Estimated by a model fitted to DFT

{"compound": "wurtzite GaN", "system": "O_N substitution paired with interstitial Be", "method": "ML-estimated HSE06", "complex binding energy, O_N(+1) + Be_i(+2) + 2 e⁻ → O_N–Be_i(+1) [eV]": 0.04}
{"compound": "bixbyite Sc2O3", "system": "+2 state of W in interstitial configuration", "method": "surrogate r2SCAN", "migration energy [eV]": 2.34}
{"compound": "Hf0.5Zr0.5O2 in hafnia's polar orthorhombic form, with Hf and Zr in alternate (001) planes", "system": "Sc_Zr-W_Hf pair", "method": "ML-predicted HSE06", "fixed-charge binding energy for Sc_Zr(-1) + W_Hf(-4) → Sc_Zr–W_Hf(-5) [eV]": -0.36}
{"compound": "zinc-blende GaP", "space_group": "F-43m", "system": "single Cd atom replacing Ga paired with an interstitial Co atom at nearest-neighbour distance", "method": "ML-HSE06", "binding energy with the Fermi level at the conduction band's bottom [eV]": 0.18}
{"compound": "m-HfO2", "system": "Br on O's site next to In on Hf's site", "method": "ML-estimated HSE06", "complex binding energy with E_F at the host's own trapped hole's level [eV]": 0.95}
{"compound": "diamond (C)", "system": "vacancy on the C sublattice with an extra Mn atom between lattice sites as its nearest neighbour", "method": "surrogate HSE06", "remark": "shallow levels aren't counted", "transition level below conduction band (+1/0) [eV]": 3.33}
{"compound": "α-quartz GeO2", "space_group": "P3121", "system": "W on the Ge site beside substitutional Hf on the Ge sublattice", "method": "ML-predicted HSE06", "stabilization energy of the pair in Hf_Ge(0) + W_Ge(0) → Hf_Ge–W_Ge(0) [eV]": 0.31}
{"compound": "bulk hexagonal BN", "system": "F_N-Lu_B complex", "method": "ML-predicted HSE06", "remark": "shallow levels aren't counted", "thermodynamic 0/-1 level above the valence band [eV]": 4.71}